RbLiHf2Si2As2S5 in P1 by ML-HSE → predicted VBM–CBM gap 1.6 eV